Approximate values: calculated results with some random noise added.

For the H_i–Cl_O pair in Cu2O (Pn-3m, no. 224), the (0/-) thermodynamic transition level below the conduction band edge at the approximate HSE06 hybrid DFT level of theory is about 0.2 eV.
For Al on Ti's site next to Sc on Ti's site in tetragonal SrTiO3 (I4/mcm) (remark: sensitive to the host's soft mode; the perfect host can distort, which the reference lacks; the host may rearrange around Al_Ti–Sc_Ti(0)), the (0/2-) thermodynamic transition level below the conduction band edge expected from approximate HSE06 hybrid DFT is 3.00 eV.
Applied to the H_i–N_O pair in hexagonal La2O3 (P-3m1, no. 164) (remark: the host may rearrange around N_O–H_i(+6); N_O–H_i(+6) may not be converged; N_O–H_i(+5) may not be converged), approximate HSE06 hybrid DFT gives the (6+/5+) thermodynamic transition level below the conduction band edge as 4.22 eV.
System: Y on Hf's site next to interstitial H in HfZrO4 (Pc, an ordered alloy); functional: approximate HSE06 hybrid DFT; (0/2-) thermodynamic transition level below the conduction band edge: 1.7 eV.
Note that the approximate HSE06 hybrid DFT (+/0) thermodynamic transition level below the conduction band edge for the V_C–O_C pair in 4H-SiC (P6_3mc, no. 186) is about 1.2 eV.
For the Zr_Al–Ca_Al pair in wurtzite AlN (P6_3mc, no. 186) (remark: at or just beyond a band edge in HSE06), the (-/2-) thermodynamic transition level below the conduction band edge expected from approximate HSE06 hybrid DFT is about -0.7 eV.
The short answer is that the approximate HSE06 hybrid DFT (4+/2+) thermodynamic transition level below the conduction band edge for the O_C–O_C pair in 4H-SiC (remark: O_C–O_C(+4) may not be converged) is about 2.24 eV.
Entry for Sn on Ga's site next to a vacancy of O in beta-Ga2O3 (C2/m) (remark: at or just beyond a band edge in HSE06): approximate HSE06 hybrid DFT (+/-) thermodynamic transition level below the conduction band edge = about 0.19 eV.
The value we adopt for the approximate HSE06 hybrid DFT (0/2-) thermodynamic transition level below the conduction band edge of Mg_Ti in rutile (TiO2) (remark: sensitive to the host's soft mode) is about 2.75 eV.
